{"compound": "Rb₂Se₂", "space_group": "P6̄2m", "method": "ML-r²SCAN+rVV10 and r²SCAN", "electron polaron mass [m_e]": 0.88}
{"compound": "Ag₄O₄Ti", "space_group": "P4₂/n", "method": "ML-r²SCAN", "electron polaron mass [m_e]": 1.34}
{"compound": "Ge₂O₁₂Sb₂SeSr₃", "space_group": "P2₁", "method": "ML-r²SCAN", "electron polaron mass [m_e]": 1.36}
{"compound": "defect pyrochlore NaO₃Sb", "method": "ML-r²SCAN", "electron polaron mass [m_e]": 0.49}
{"compound": "AsCs₃O₄", "space_group": "Pnma", "method": "ML-r²SCAN", "electron polaron mass [m_e]": 1.09}
{"compound": "As₂Cs₃LaO₈", "space_group": "P3̄m1", "method": "ML-r²SCAN", "electron polaron mass [m_e]": 1.03}
{"compound": "Cd₂SSe₂Zn", "space_group": "Cmc2₁", "method": "ML-r²SCAN+rVV10 and r²SCAN", "electron polaron mass [m_e]": 0.136}
{"compound": "AsCd₂NdO₆", "space_group": "I4/mmm", "method": "ML-r²SCAN", "electron polaron mass [m_e]": 0.52}
{"compound": "AlPSe₄", "space_group": "P4̄2c", "method": "ML-r²SCAN+rVV10 and r²SCAN", "electron polaron mass [m_e]": 0.89}
{"compound": "BaCd₃O₁₃Se₄", "space_group": "P2₁/c", "method": "ML-r²SCAN", "electron polaron mass [m_e]": 5.9}
{"compound": "Mg₃O₆W", "space_group": "R3̄", "method": "ML-r²SCAN", "electron polaron mass [m_e]": 9.8}
{"compound": "CaBi2Ga2O7", "space_group": "C2", "method": "ML-r²SCAN", "electron polaron mass [m_e]": 1.54}